These calculated values have been blurred a little, so none is exact

Crystal & Symmetry & Case & Theory & Remark & Result \\
\hline
rhombohedral LaAlO3 & R-3c & F on O's site next to Sr on La's site & approximate HSE06 hybrid DFT & - & binding energy (positive if they attract) (between neutral defects) 5.56 eV \\
β-gallium sesquioxide & C2/m & Ca$_\text{Ga}$–H$_\text{i}$ & approximate HSE06 hybrid DFT & - & binding energy (positive if they attract) (Ca_Ga(-1) + H_i(+1) → Ca_Ga–H_i(0)) 0.8 eV \\
zinc-blende gallium monoarsenide & - & Cu$_\text{Ga}$–H$_\text{i}$ & approximate HSE06 hybrid DFT & - & binding energy (positive if they attract) (Cu_Ga(-1) + H_i(+1) → Cu_Ga–H_i(0)) 1.1 eV \\
wurtzite gallium mononitride & - & As$_\text{N}$–Be$_\text{i}$ & approximate HSE06 hybrid DFT & the host may rearrange around As_N–Be_i(0) & binding energy (positive if they attract) (between neutral defects) 0.54 eV \\
zircon (ZrSiO$_4$) & - & F$_\text{O}$–F$_\text{O}$ & approximate HSE06 hybrid DFT & F_O–F_O(0) has rearranged away from the named sites; the host may rearrange around F_O–F_O(0); the host may rearrange around F_O(-1) & binding energy (positive if they attract) (F_O(-1) + F_O(+1) → F_O–F_O(0)) 1.65 eV \\
tetragonal HfSiO$_4$ (hafnium(IV) silicate) & I4$_1$/amd & V$_\text{Hf}$–H$_\text{i}$ & approximate HSE06 hybrid DFT & v_Hf–H_i(-5) may not be converged; v_Hf(-4) may not be converged & binding energy (positive if they attract) (v_Hf(-4) + H_i(-1) → v_Hf–H_i(-5)) -0.71 eV \\
corundum (aluminum(III) oxide) & - & Cl$_\text{O}$–V$_\text{O}$ & approximate HSE06 hybrid DFT & - & binding energy (positive if they attract) (between neutral defects) 1.48 eV \\
C & Fd-3m & P on C's site next to P on C's site & approximate HSE06 hybrid DFT & - & binding energy (positive if they attract) (P_C(+1) + P_C(+1) → P_C–P_C(+2)) -2.51 eV \\
alpha-quartz silicon(IV) oxide & - & Al$_\text{Si}$–F$_\text{i}$ & approximate HSE06 hybrid DFT & Al_Si–F_i can rearrange into a lower defect; F_i(+1) can rearrange into a lower defect; F_i can rearrange into a lower defect & binding energy (positive if they attract) (Al_Si(0) + F_i(+1) → Al_Si–F_i(+1)) 0.51 eV \\
β-trisilicon tetranitride & P6$_3$/m & Al$_\text{Si}$–Hf$_\text{Si}$ & approximate HSE06 hybrid DFT & - & binding energy (positive if they attract) (Fermi level at the valence band's top) 0.05 eV \\
sinoite (disilicon dinitride oxide) & - & F$_\text{O}$–P$_\text{Si}$ & approximate HSE06 hybrid DFT & the host may rearrange around F_O(0) & binding energy (positive if they attract) (F_O(0) + P_Si(+1) → F_O–P_Si(+1)) 1.15 eV \\
2H-WSe2 & P63/mmc & Nb on W's site next to a vacancy of Se & approximate HSE06 hybrid DFT & - & binding energy (positive if they attract) (between neutral defects) -0.05 eV \\
monoclinic zirconium(IV) oxide & P2$_1$/c & La$_\text{Zr}$–Sc$_\text{Zr}$ & approximate HSE06 hybrid DFT & the host may rearrange around La_Zr–Sc_Zr(+1); a lower state of La_Zr–Sc_Zr(+1) may be missing; the host may rearrange around La_Zr(+2); the host may rearrange around Sc_Zr(+1) & binding energy (positive if they attract) (Fermi level at the host's own trapped hole's level) 1.31 eV \\
monoclinic hafnium(IV) oxide & - & Al$_\text{Hf}$–In$_\text{Hf}$ & approximate HSE06 hybrid DFT & the host may rearrange around Al_Hf–In_Hf(+1); a lower state of Al_Hf–In_Hf(+1) may be missing; the host may rearrange around Al_Hf(+1) & binding energy (positive if they attract) (Al_Hf(+1) + In_Hf(0) → Al_Hf–In_Hf(+1)) 1.66 eV \\
diamond cubic elemental silicon & - & Sb$_\text{Si}$–Si$_\text{i}$ & approximate HSE06 hybrid DFT & the host may rearrange around Sb_Si–Si_i(-1) & binding energy (positive if they attract) (Fermi level at the conduction band's bottom) 0.53 eV \\
h-boron nitride & - & Al$_\text{B}$–B$_\text{N}$ & approximate HSE06 hybrid DFT & B_N(+1) may not be converged & binding energy (positive if they attract) (Al_B(0) + B_N(+1) + h⁺ → Al_B–B_N(+2)) 2.81 eV \\
wurtzite AlN & P63mc & Si on Al's site next to Ti on Al's site & approximate HSE06 hybrid DFT & - & binding energy (positive if they attract) (between neutral defects) 0.89 eV \\
4H-carborundum & - & Cl$_\text{C}$–Ti$_\text{Si}$ & approximate HSE06 hybrid DFT & - & binding energy (positive if they attract) (between neutral defects) 1.17 eV \\
zinc-blende aluminium arsenide & - & V$_\text{Al}$–H$_\text{i}$ & approximate HSE06 hybrid DFT & v_Al–H_i can rearrange into a lower defect; v_Al can rearrange into a lower defect & binding energy (positive if they attract) (v_Al(-1) + H_i(-1) → v_Al–H_i(-2)) 2.44 eV \\
HfZrO4 & Pc & Al on Hf's site next to Si on Hf's site, an ordered alloy & approximate HSE06 hybrid DFT & - & binding energy (positive if they attract) (Fermi level at mid-gap) 0.85 eV \\
ZB indium monophosphide & - & Zn$_\text{In}$–V$_\text{P}$ & approximate HSE06 hybrid DFT & - & binding energy (positive if they attract) (Zn_In(-1) + v_P(+1) → Zn_In–v_P(0)) 0.88 eV \\
zinc-blende Si$_{0.5}$Ge$_{0.5}$ & - & P$_\text{Ge}$–P$_\text{Ge}$, atomically ordered alloy & approximate HSE06 hybrid DFT & P_Ge–P_Ge(0) can rearrange into a lower defect; P_Ge–P_Ge can rearrange into a lower defect & binding energy (positive if they attract) (between neutral defects) -0.49 eV \\
CaF2 & Fm-3m & La on Ca's site next to a vacancy of F & approximate HSE06 hybrid DFT & - & binding energy (positive if they attract) (between neutral defects) 0.84 eV \\
zinc-blende ZnTe & - & P$_\text{Te}$–H$_\text{i}$ & approximate HSE06 hybrid DFT & - & binding energy (positive if they attract) (P_Te(-1) + H_i(+1) → P_Te–H_i(0)) 0.94 eV \\